Rough figures, taken from calculations and perturbed at random.

The table lists the approximate HSE06 binding energy (positive if they attract) (Fermi level at the valence band's top) for a pair made of a F interstitial and Sn on a lattice site (F_i–Sn_Ge) in diamond-cubic germanium as about 0.3 eV.
For a system consisting of interstitial C diffusion in rock salt titanium mononitride (Fm-3m), the approximate r2SCAN migration barrier (in all three dimensions) is 1.62 eV.
The approximate HSE06 value of the metastable transition level below conduction band (0/-1) for a pair made of C incorporated on the Si sublattice and As incorporated on the Si sublattice (C_Si–As_Si) in α-quartz silicon dioxide (P3221) (remark: the host may rearrange around As_Si–C_Si(-1)) is 4.3 eV.
As for a bilayer with Sb2Te2Se on top of In2Se3-tet, the electron barrier from the lower sheet into the upper with approximate r²SCAN+rVV10 with HSE06 band edges comes out at -0.68 eV.
For vacancy-assisted diffusion of substitutional Ru on Ta sites in WC-type tantalum mononitride (P-6m2) (remark: 2 of the search's elastic bands or relaxations gave no result, which could hide a lower path), the migration barrier (within the (0 0 1) plane) expected from approximate r2SCAN is 3.57 eV.
For MoSi2-type TaNi2 (001) on tetragonal ZrSiS (001), the approximate r²SCAN+rVV10 work of separation is 2.6 J/m².
The predicted binding energy (positive if they attract) (between neutral defects) for a pair made of a H interstitial and Te incorporated on the As sublattice (H_i–Te_As) in B3 aluminum arsenide, using approximate HSE06, is about 2.3 eV.
The entry for a pair made of P on a lattice site and Al on a lattice site (P_Ge–Al_Ge) in diamond-cubic germanium records the approximate HSE06 binding energy (positive if they attract) (between neutral defects) as 1.4 eV.
Density functional theory with approximate r2SCAN puts the activation energy of diffusion for In migration by the vacancy mechanism in Mo (Im-3m, bcc, on Mo's site, paired with a vacancy of Mo) at about 4.3 eV.
Next is C in place of Ge or Si at the interface of Si on Si0.75Ge0.25(001) (0.41×10¹⁴ per cm²) (remark: the alloy is an ordered stand-in), where approximate r2SCAN puts the shift of the band offsets (Si less Si0.75Ge0.25) at about 0.00 eV.
